We used a machine-learned model to estimate what the named method would give for every value below; these are not calculations or measurements. Some random noise has been added.

Note on Nb on the Si sublattice next to Au at a site normally held by Si in SiGe (remark: all defects neutral): defect-pair binding energy with ML-estimated HSE06 is 1.4 eV.
Q: What is the ML-estimated HSE06 binding energy (separated minus paired, all defects neutral) for the nearest-neighbour configuration of the Hf-on-Si substitution and Bi at a site normally held by Ge in SiGe, ordered as zinc blende (the real alloy is random)? A: 1.5 eV.
With exchange and correlation described by ML-estimated HSE06, the neutral-pair binding energy for a defect pair in germanium with Ga substituting for Ge next to one Cu atom in an interstitial position is 1.1 eV.
For the complex binding energy (sum of the two neutral formation energies minus that of the neutral pair) for O occupying one Si site and an interstitial Ru atom on neighbouring sites in SiGe (F-43m), the ML-estimated HSE06 value is 1.6 eV.
The predicted neutral-pair binding energy for the Ti interstitial with substitutional Ga as its nearest neighbour in Si, using ML-estimated HSE06, is 1.9 eV.
The predicted binding energy for a defect pair in Ge (Fd-3m) with an interstitial Cl atom next to an interstitial C atom (remark: all defects neutral), using ML-estimated HSE06, is 0.87 eV.
In this work, the neutral-pair binding energy (positive when the pair is more stable than its separate neutral parts) for the Co-on-Si substitution in the first coordination shell of Cr at a site normally held by Ge in SiGe (F-43m) at the ML-estimated HSE06 level is about 1.6 eV.
